Estimates, from a fitted model

For each compound: ML-estimated incompressibility [gigapascals]; ML-estimated modulus of rigidity [GPa]
Si₀.₈Pd₃.₇₉₂Pt₂.₅₂₈W₀.₈₈: 230 74
CrHS₂: 52 32.7
K3Ca2BiO6: 72 41.3
PPd (F4̄3m): 130 46.1
Zn₀.₄₇Co₀.₅₃O: 170 61
NdEu₂MnTeO₁₀: 140 60
Cr₃N₂: 270 149
Gd₆W₂₃: 200 87
AgGe: 80 26.7
Ti₂AsC: 180 107
AlH₄Br₄N: 10 5.3
Pr₃Ga₅O₁₂: 160 75
Sr5Li2Pb9 (P4/nmm): 33 14.9
EuPd3O4: 190 56
Si₂Co₄H₂O₉: 100 45.7
Ta₉Pt: 230 88
Ta₂SiAl: 190 103
Fe₀.₁₉Cr₁.₈₁O₃: 220 103
TbCl₂Ga₂ (P4/nmm): 44 20.7
Sc11V8Rh11: 140 48.9
SmDyS₃: 80 37.8
EuSi: 54 37.4
BaF₇Mg₂Na: 66 35.8
V₁.₄₅Co₁.₅₅O₄: 170 59